Machine-learning estimates, not calculations

[surrogate hybrid DFT (HSE06)] wurtzite gallium nitride (#186), (C_N–La_Ga) defect complex: E_bind (Fermi level in the middle of the gap, isolated defects minus complex) = -0.35 eV
[surrogate hybrid DFT (HSE06)] alpha-Al2O3 (R-3c), La on Al's site next to interstitial Ni: E_bind (Fermi level at the conduction band minimum, isolated defects minus complex) = 0.71 eV
[estimated hybrid DFT (HSE06)] wurtzite AlN (P63mc), S on N's site next to interstitial Cl (remark: shallow levels aren't counted): (1+/0) level relative to the valence band maximum = 2.59 eV
[ML-estimated hybrid DFT (HSE06)] rutile germanium dioxide, (Zn_Ge–Mn_i) defect complex: E_bind ((Zn_Ge-Mn_i)• from Zn_Ge′ + Mn_i••, isolated defects minus complex) = 3.3 eV
[ML-predicted hybrid DFT (HSE06)] zinc-blende SiGe (#216), (N_Ge–Ni_i) defect complex, ordered alloy: E_bind (neutral defects, isolated defects minus complex) = 0.72 eV
[ML-hybrid DFT (HSE06)] rutile (titanium dioxide), (Nb_Ti–Zr_Ti) defect complex: E_bind ((Nb_Ti-Zr_Ti)× from Nb_Ti× + Zr_Ti×, isolated defects minus complex) = -0.03 eV
[ML-estimated DFT (r2SCAN)] zinc-blende ZnS (#216), interstitial Cu (Cu_i) diffusion, q=0: migration barrier = 0.39 eV
[estimated DFT (r2SCAN)] 4H-silicon carbide (#186), interstitial O (O_i) diffusion, q=+2: migration barrier = 3.03 eV
[surrogate hybrid DFT (HSE06)] HfSiO4 (I41/amd), Cu on Hf's site next to Nb on Si's site: E_bind ((Cu_Hf-Nb_Si)′ from Cu_Hf′′ + Nb_Si•, isolated defects minus complex) = 1.35 eV
[ML-predicted DFT (r2SCAN)] diamond-cubic germanium (#227), Ge-vacancy-assisted migration of Ge-site Co, q=+1: migration barrier = 1.16 eV
[ML-predicted DFT (r2SCAN)] bixbyite scandium oxide (#206), interstitial Pt (Pt_i) diffusion, q=+2: migration barrier = 1.78 eV
[ML-predicted hybrid DFT (HSE06)] monoclinic zirconia, (Ag_Zr–La_Zr) defect complex (remark: shallow levels aren't counted): (2-/3-) level relative to the valence band maximum = 2.19 eV
[ML-predicted hybrid DFT (HSE06)] β-silicon nitride, (Mn_Si–P_Si) defect complex (remark: shallow levels aren't counted): (2+/1+) level's depth below the conduction band minimum = 5.26 eV
[ML-predicted hybrid DFT (HSE06)] Si2N2O (Cmc21), La on Si's site next to a vacancy of N: E_bind ((La_Si-V_N)•• from La_Si• + V_N•, isolated defects minus complex) = 3.57 eV
[ML-hybrid DFT (HSE06)] 2H-MoS2 (P63/mmc), Lu on Mo's site next to Y on Mo's site (remark: shallow levels aren't counted): (2-/3-) level relative to the valence band maximum = 1.09 eV
[surrogate hybrid DFT (HSE06)] hafnium oxide (#29), (V_Hf–Na_i) defect complex (remark: shallow levels aren't counted): (0/1-) level relative to the valence band maximum = 1.46 eV
[ML-estimated hybrid DFT (HSE06)] zircon-type ZrSiO4, (In_Zr–N_i) defect complex: E_bind ((In_Zr-N_i)′′′ from In_Zr′ + N_i′′, isolated defects minus complex) = -0.82 eV
[ML-predicted hybrid DFT (HSE06)] CuAu-I ordered InGaAs2 (P-4m2), Cl on As's site next to Li on In's site, an ordered alloy: E_bind ((Cl_As-Li_In)× from Cl_As•• + Li_In′′, isolated defects minus complex) = 1.74 eV
[ML-DFT (r2SCAN)] ZnTe (F-43m), P migration by the interstitial mechanism, zinc-blende, charge +1: migration barrier = 0.6 eV
[surrogate hybrid DFT (HSE06)] alpha-quartz SiO2 (P3221), Mg on Si's site next to Nb on Si's site: E_bind ((Mg_Si-Nb_Si)′′ from Mg_Si′′ + Nb_Si×, isolated defects minus complex) = 0.35 eV
[ML-DFT (r2SCAN)] β-gallium oxide (#12), interstitial vanadium diffusion, q=+1: migration barrier = 0.71 eV
[ML-predicted hybrid DFT (HSE06)] magnesium oxide (#225), (Li_Mg–N_i) defect complex: E_bind (neutral defects, isolated defects minus complex) = 3.02 eV
[ML-hybrid DFT (HSE06)] bixbyite In2O3 (Ia-3), Ca on In's site next to interstitial O (remark: shallow levels aren't counted): (2+/1+) level's depth below the conduction band minimum = 2.42 eV
[ML-predicted DFT (r2SCAN)] ZnO (P63mc), N migration by the vacancy mechanism, wurtzite, on O's site, paired with a vacancy of O, charge -1: migration barrier = 2.64 eV
[estimated hybrid DFT (HSE06)] 2H-tungsten diselenide (#194), (Hf_W–Hf_W) defect complex (remark: shallow levels aren't counted): (0/1-) level relative to the valence band maximum = 0.16 eV
[ML-predicted hybrid DFT (HSE06)] zinc-blende cadmium telluride, (Ag_Cd–O_i) defect complex (remark: shallow levels aren't counted): (0/1-) level relative to the valence band maximum = 0.38 eV
[surrogate hybrid DFT (HSE06)] zinc-blende gallium antimonide, (S_Sb–Cr_i) defect complex: E_bind ((S_Sb-Cr_i)• from S_Sb• + Cr_i×, isolated defects minus complex) = 0.52 eV
[ML-predicted DFT (r2SCAN)] garnet YAG (#230), interstitial Cl (Cl_i) diffusion, q=+3: migration barrier = 1.63 eV
[ML-hybrid DFT (HSE06)] diamond cubic silicon, (Co_i–Na_i) defect complex: E_bind ((Co_i-Na_i)•• from Co_i• + Na_i•, isolated defects minus complex) = -0.28 eV
[ML-hybrid DFT (HSE06)] α-beryllium oxide, (Li_i–Ni_i) defect complex (remark: shallow levels aren't counted): (1+/0) level relative to the valence band maximum = 7.31 eV
[ML-predicted hybrid DFT (HSE06)] C-type yttrium oxide, (C_O–Zr_Y) defect complex (remark: shallow levels aren't counted): (0/1-) level relative to the valence band maximum = 3.42 eV
[estimated hybrid DFT (HSE06)] HZO (#7), (Al_Hf–Mg_Zr) defect complex, ordered alloy: E_bind (Fermi level in the middle of the gap, isolated defects minus complex) = -0.1 eV